Estimates for ideal, clean interfaces

surrogate r²SCAN+rVV10 run on cubic Nb3Ge(100) on top of hexagonal FeSn(20-21) finished: work of separation = 3.16 J/m²
surrogate r²SCAN+rVV10 run on cubic LuNiSb(110) on top of zinc-blende ZnTe(110) finished: work of separation = 1.7 J/m²
surrogate r²SCAN+rVV10 run on hexagonal Co(10-11) on top of orthorhombic BaPd(010) finished: work of separation = 1.78 J/m²
surrogate r²SCAN+rVV10 run on cubic Co2MnGa(110) on top of tetragonal Y2BiO2(103) finished: work of separation = 1.82 J/m²
surrogate r²SCAN+rVV10 run on D03 LaMg3(110) on top of cubic LiCl(100) (remark: this method failed a lab check: work of separation) finished: work of separation = 0.3 J/m²
surrogate r²SCAN+rVV10 run on R-3m KErTe2(10-11) on P-3m1 BaMg2P2(10-11) finished: work of separation = 0.59 J/m²
surrogate r²SCAN+rVV10 run on P63/mmc Zr(0001) on Pnma CsPbBr3(010) (remark: this method failed a lab check: work of separation) finished: work of separation = 1.92 J/m²
surrogate r²SCAN+rVV10 run on orthorhombic CaAg(111) on top of NiAs-type RhTe(10-10) finished: work of separation = 1.59 J/m²
surrogate r²SCAN+rVV10 run on C15 YRh2(111) on top of rhombohedral Pt3Te4(0001) finished: work of separation = 2.03 J/m²
surrogate r²SCAN+rVV10 run on P6/mmm MgB2(10-11) on Fm-3m Au(100) finished: work of separation = 2.49 J/m²
surrogate r²SCAN+rVV10 run on tetragonal CoPt(100) on top of tetragonal PdS(110) (remark: this method failed a lab check: work of separation) finished: work of separation = 2.17 J/m²
surrogate r²SCAN+rVV10 run on hexagonal K3P(0001) on top of trigonal PtS2(0001) finished: work of separation = 0.64 J/m²
surrogate r²SCAN+rVV10 run on Fm-3m NaCl(110) on Pnma Sb2S3(100) finished: work of separation = 0.28 J/m²
surrogate r²SCAN+rVV10 run on Pt3Sn(111) on TaN-ended TaN(11−21) (ε-TaN structure) (remark: this method has passed no lab check, and failed one on pairs that react) finished: work of separation = 2.97 J/m²
surrogate r²SCAN+rVV10 run on Fm-3m PtSn2(111) on Fm-3m ScSe(100) finished: work of separation = 1.17 J/m²
surrogate r²SCAN+rVV10 run on bcc Li(110) on top of tetragonal Ga2AsP(112) [zincblende (110)] (remark: this method failed a lab check: work of separation) finished: work of separation = 1.74 J/m²